monoclinic RuAs15Te8P8(1 1 -1) slab (C2) / ML-r²SCAN+rVV10 / surface energy per unit area 0.3 J m⁻²